## PuYK<sub>2</sub>S<sub>4</sub> (space group P2/m)
ML-r²SCAN+rVV10 results
predicted energy gap: 0.73 eV